Meanwhile, the ML-estimated volume modulus of CsTiB3O7 is 68 GPa.